Surrogate-model predictions

NiSb(0001) [P6_3/mmc] on BaCl2(001) [Pnma]
functional: ML-r2SCAN+rVV10
remark: this method failed a lab check: work of separation
work of separation: 0.93 J/m²

Rh(001) on N-ended Ti3AlN(111) (antiperovskite structure)
functional: ML-r2SCAN+rVV10
remark: this method has passed no lab check, and failed one on pairs that react
work of separation: 4.65 J/m²

Ir2Si(010) [Pnma] on BiVO4(010) [C2/c]
functional: ML-r2SCAN+rVV10
remark: this method failed a lab check: work of separation
work of separation: 1.21 J/m²

Ti2InN(0001) [P6_3/mmc] on PtSi(100) [Pnma]
functional: ML-r2SCAN+rVV10
work of separation: 4.5 J/m²

NbAs(101) [I4_1md] on SrO2(001) [I4/mmm]
functional: ML-r2SCAN+rVV10
remark: this method failed a lab check: work of separation
work of separation: 1.85 J/m²

Ti3AlN(100) [Pm-3m] on CsHgF3(100) [Pm-3m]
functional: ML-r2SCAN+rVV10
remark: this method failed a lab check: work of separation
work of separation: 3.72 J/m²

Im-3m Fe(110) on P63/mmc Cr2AlC(0001)
functional: ML-r2SCAN+rVV10
work of separation: 5.8 J/m²

W(100) [Pm-3n] on SrO2(001) [I4/mmm]
functional: ML-r2SCAN+rVV10
remark: this method failed a lab check: work of separation
work of separation: 5.4 J/m²

Fm-3m ScSb(100) on R-3c CaCO3(10-14)
functional: ML-r2SCAN+rVV10
remark: this method failed a lab check: work of separation
work of separation: 0.48 J/m²

LuRh2(110) [Fd-3m] on ZrB2(11-20) [P6/mmm]
functional: ML-r2SCAN+rVV10
work of separation: 4.76 J/m²

Nb(110) on top of Ta3N5(110) (pseudobrookite type)
functional: ML-r2SCAN+rVV10
remark: this method failed its lab check
work of separation: 2.96 J/m²

WB(112) [I4_1/amd] on Cu(110) [Fm-3m]
functional: ML-r2SCAN+rVV10
work of separation: 3.34 J/m²

AlTi4N3(0001) [P6_3/mmc] on Nb3B2(110) [P4/mbm]
functional: ML-r2SCAN+rVV10
work of separation: 5.32 J/m²

V(110) on top of Ti-terminated Ti5Si3(0001) (Mn5Si3 type)
functional: ML-r2SCAN+rVV10
remark: this method has passed no lab check, and failed one on pairs that react
work of separation: 3.89 J/m²

Fm-3m Co(100) on I4/mmm Pt2Si(101)
functional: ML-r2SCAN+rVV10
work of separation: 3.19 J/m²

CuZn(110) on top of YB-terminated YB2(11−21) (aluminium diboride type)
functional: ML-r2SCAN+rVV10
remark: this method has passed no lab check, and failed one on pairs that react
work of separation: 2.63 J/m²